Surrogate-model predictions

I4/mcm Ta2B(001) on I41md NbP(101) by surrogate r2SCAN+rVV10 -> work of separation per unit area 4.4 J/m²
V3B4(001) on top of ZnCl2(100) by surrogate r2SCAN+rVV10 (remark: this method failed a lab check: work of separation) -> work of separation per unit area 1.7 J/m²